Surrogate-model predictions

Formula  Space group  Case  Method  Remark  Result
alpha-quartz SiO<sub>2</sub>  #154  As<sub>O</sub>-C<sub>O</sub>  ML-HSE06  -  binding energy for (As<sub>O</sub>-C<sub>O</sub>)[-1] from As<sub>O</sub>[-1] + C<sub>O</sub>[0] (energy cost of separating the pair) 2.14 eV
monoclinic HfO2  P21/c  Ta on Hf's site next to interstitial C  ML-estimated HSE06  shallow levels aren't counted  (+5/+3) defect level above the top of the valence band 2.53 eV